A fitted model's guesses for materials that may not exist.

Sc on Ga's site in ScGa3O6 in P-1 was studied in ML-r2SCAN, against HSE06's band edges, where its trap depth of the deepest defect level, relative to the nearest band edge equals 0.6 eV. Within ML-r2SCAN meta-GGA, Y2Cu in Cmcm is found to have an unscreened Drude plasma energy of 3.1 eV. Within ML-r2SCAN shifted to the HSE06 gap, Sc4P2Se3 in C2/c is found to have a photovoltaic efficiency limit of a 0.5 μm film from direct optical transitions of 13 %. Within ML-r2SCAN+rVV10 and r2SCAN, In₂TeSe₄ in I4/m is found to have a polaron effective mass mp* (holes) of 1.2 mₑ. Mn₂NbV₅O₁₅ in P1 was studied in ML-r2SCAN+U, where its magnetic moment equals 0.48 μ_B/atom. Li₂Ac₂Te₃Mo₃O₁₆ in P3m1 was studied in ML-r2SCAN+U and HSE06, where its frequency of the highest polar LO mode equals 918 cm⁻¹. Within ML-r2SCAN+U+rVV10, Tl4Fe3CuO12 in R3 is found to have a calculated density of 8.8 g/cm^3. Within ML-r2SCAN meta-GGA, Mo₈Ge₁₅As in P4mm is found to have a calculated density of 8.8 g/cm^3. Within ML-r2SCAN+rVV10 shifted to the HSE06 gap, CsRbGd₂S₄ in P-6m2 is found to have a direct contribution to the absorption coefficient at 589 nm of 0 per μm. BaAl2S(BS3)2 in R32 was studied in ML-r2SCAN meta-GGA, where its valence-band Fröhlich constant equals 5. Cs2GeF6 in Fm-3m was studied in ML-r2SCAN and r2SCAN+rVV10, where its ionic dielectric constant ε_ion equals 2.8. La₁₂Zn₃Fe₂Ge₆Pd₈ in Cmcm was studied in ML-r2SCAN meta-GGA, where its cohesive energy per atom with spin-orbit coupling (SOC) equals 4.5 eV/atom. Zr₅PtZn₂ in I4/mmm was studied in ML-r2SCAN meta-GGA, where its imaginary part of the dielectric constant due to interband transitions at 0.75 eV equals 60. Within ML-r2SCAN+rVV10 and r2SCAN, K2NiMo4S11 in P-62m is found to have an integrated intensity of the strongest infrared absorption band of 317 km/mol. Ba4Hf3Cu8Rh2O24 in C2 was studied in ML-r2SCAN shifted to the HSE06 gap, where its static electronic birefringence equals 0.3. PdPtZnIn in F-43m was studied in ML-r2SCAN meta-GGA, where its N(EF) equals 0.36 per eV per atom. Within ML-r2SCAN+rVV10, the ScSe(100) [Fm-3m]/SrZrN₂(10-14) [R-3m] interface is found to have an interface dipole Δ of 1.1 eV. Within ML-r2SCAN meta-GGA, Mo2Ag3Ga3 in Pmmm is found to have an imaginary part of the dielectric constant due to interband transitions at 5 eV of 11. amorphous aluminum hafnium boron silicon oxide (Hf/(Al+Hf+B+Si) = 0.23, B/(Al+Hf+B+Si) = 0.22, Si/(Al+Hf+B+Si) = 0.11) was studied in ML-r2SCAN with HSE06's shift (remark: a learned potential made the glass; this method failed a lab check), where its n(633 nm) equals 1.73. MnFeReSi in F-43m was studied in ML-r2SCAN meta-GGA, where its unscreened Drude plasma energy equals 2.0 eV. ScBe2 in P6/mmm was studied in ML-r2SCAN meta-GGA, where its cohesion energy equals 3.9 eV/atom. Within ML-r2SCAN+rVV10, SiGe₂P₃ in Pbam is found to have a splitting between the lowest and second-lowest conduction bands of 0.0 eV. Within ML-HSE06 hybrid DFT, Sr₃YGaSnS₇ in Pc is found to have a predicted lowest direct bandgap of 2.4 eV. Within ML-r2SCAN meta-GGA, Ge₉Sb₃Te₁₁ in Cmce is found to have a stiffness matrix element C13 of 22 GPa.